Machine-learning estimates, not calculations

surrogate r2SCAN run on TiC in Fm-3m, Pd_C + V_C complex, rock-salt finished: migration barrier = 4.86 eV
ML-estimated HSE06 run on SiO2, P_O with a neighbouring V_O [+3], α-quartz finished: rate-limiting migration barrier = 3.51 eV
ML-predicted HSE06 run on HfO2, diffusing N interstitials [-1], polar orthorhombic finished: energy barrier for diffusion (excluding formation) = 1.03 eV
ML-estimated r2SCAN run on In2O3, mobile interstitial Ru in the +1 charge state, bixbyite finished: hopping barrier for long-range diffusion = 1.22 eV
ML-predicted r2SCAN run on ZrO2, interstitial Co atoms, q = +1, monoclinic finished: long-range migration barrier = 2.65 eV
ML-predicted r2SCAN run on bulk 2H-WS2, Zr in interstitial configuration with charge 0 finished: kinetic barrier to long-range diffusion = 1.6 eV
estimated r2SCAN run on α-Al2O3, vacancy-assisted P on O sites (with V_O), q = -1 finished: hopping barrier for long-range diffusion = 4.88 eV
surrogate HSE06 run on BN in F-43m, Cl migration by the vacancy mechanism, zinc-blende, on N's site, paired with a vacancy of N, charge +3 finished: migration barrier = 7.2 eV